Estimated by a model fitted to DFT

diamond-cubic Ge [Fd3̄m, No. 227], H at an interstitial site adjacent to a substitutional O dopant (Hᵢ–O_{Ge}) by ML-predicted hybrid DFT (HSE06) → pair binding energy (positive = bound) for O_{Ge}[0] + Hᵢ[-1] → (O_{Ge}–Hᵢ)[-1] 1.9 eV